Rough figures, taken from calculations and perturbed at random

We ran approximate HSE06 on the first-neighbour pair formed by the F_O substitutional defect and Al on the Zr sublattice in Hf0.5Zr0.5O2 in hafnia's polar orthorhombic form, with Hf and Zr in alternate (001) planes and found that its binding energy of the neutral pair is 5.15 eV.